ML-r2SCAN+rVV10 predicts that Pnma Ru₂Si(010) deposited on Pnma CaSnO₃(010), coincidence cell 2 (remark: this method failed a lab check) has a work of separation of 2.25 J m⁻².